Estimates from a network trained on simulations (not first-principles results).

ML-r2SCAN+rVV10 gives cubic NaF(100) on an orthorhombic Ca3Ti2O7(100) substrate (remark: this method failed a lab check) a work of interfacial separation of 0.69 J/m².
ML-r2SCAN+rVV10 predicts that Fm-3m LiBr(100) on Pnma Ba3GeO(010) (remark: this method failed a lab check) has a work of interfacial separation of 0.54 J/m².